Machine-learning estimates, not calculations

Crystal; Functional; Remark; Separation work [J/m^2]
SrN6(011) (Fddd) on a LaInO3(001) (Pnma) substrate; ML-r²SCAN+rVV10; -; 1.19
Ti5Si3(10-11) (P63/mcm) on a Ge4As2Te7(0001) (R-3m) substrate; ML-r²SCAN+rVV10; this method failed a lab check: work of separation; 1.9
Al(111) (Fm-3m) on a ZrB2(11-20) (P6/mmm) substrate; ML-r²SCAN+rVV10; -; 3.27
Cmcm Pd3Te2(010) on P63/mmc Ru(10-10); ML-r²SCAN+rVV10; -; 3.18